Properties predicted by machine learning for real and hypothetical materials.

Calculations on 3C-Ag(100)/orthorhombic Pb$_3$O$_4$(110) with ML-r2SCAN+rVV10 (remark: this method failed a lab check) yield a work of separation of 0.7 J/m².
Calculations on cubic PbS(111)/hexagonal AlB$_2$(0001) with ML-r2SCAN+rVV10 (remark: this method failed a lab check) yield a work of separation of 0.5 J/m².